Estimates, from a fitted model

For each compound: ML-estimated lattice constant c [Å]; ML-estimated ΔH_f [eV atom⁻¹]; ML-estimated bulk modulus K [GPa]
P6/mmm Ca2CdSi3 | 6.5 -0.41 62
R-3m Ge$_{2}$Ni$_{3}$Se$_{2}$ | 14.1 -0.32 80
P6$_{3}$/mmc Ca$_{2}$C$_{2}$N$_{3}$ | 13.2 -0.8 63
P6/mmm YCo$_{0.75}$Ni$_{4.25}$ | 5.3 -0.32 150
P4/nmm CuNdTeS | 11.5 -1.4 67
P63/mmc NbSe1.43Te0.57 | 14.6 -0.8 46
P4/nmm BaHBr$_{0.2}$Cl$_{0.8}$ | 8.0 -1.8 33
P4/mmm Fe$_{1.012}$Si$_{1.8}$Al$_{0.2}$ | 9.0 -0.34 170
P6$_{3}$/mmc NiTa$_{4}$S$_{8}$ | 14.0 -1.2 90
P4/nmm AlFe$_{2}$O$_{3}$N | 9.4 -1.7 130
P63/mmc Cs5CuP2 | 16.9 -0.41 17
P4/nmm POsRuO | 7.0 -0.8 250
P4/nmm LaZn$_{0.57}$Mg$_{0.03}$Sb$_{2}$ | 11.2 -0.9 64
I4/mmm IInO$_{2}$Pb | 15.2 -1.3 46
I-42m Ag$_{3}$Sb$_{0.5}$Sn$_{0.5}$Se$_{4}$ | 11.3 -0.21 41
I-4 CaBr$_{2}$F$_{8}$ | 10.2 -1.8 15
P6$_{3}$/mmc NiCoGe | 4.81 -0.25 190
R-3m SrFe(CO3)2 | 19.0 -2.0 90
R-3 IrCsCl$_{6}$ | 12.2 -1.1 12
P6$_{3}$/mmc RuGaTa | 6.4 -0.42 220
P42/mnm KMgCrF6 | 8.0 -3.3 60
I4/mmm Ni$_{2}$SrB$_{2}$ | 12.2 -0.33 100
P6222 V0.06Nb0.94Si2 | 7.2 -0.53 190
R-3c TaKSr$_{3}$O$_{6}$ | 15.8 -3.1 80
P6$_{3}$/mcm Nd$_{3}$IBi$_{5}$ | 6.3 -1.0 60
I4/mcm Fe$_{1.38}$Co$_{0.62}$B | 4.99 -0.26 230
P-421m NbOI3 | 6.4 -1.1 17
P6/mmm YbSi$_{3}$Pd$_{2}$ | 5.3 -0.72 140
P6$_{3}$/mmc Cr$_{3}$Sn | 5.3 0.04 120
P6$_{3}$/mmc SnAgNi | 6.5 -0.13 110
I4/mmm Ge$_{0.97}$Al$_{0.03}$ | 9.7 0.05 65
P6$_{3}$/mmc Ba$_{3}$HNb$_{2}$O$_{9}$ | 12.4 -3.0 90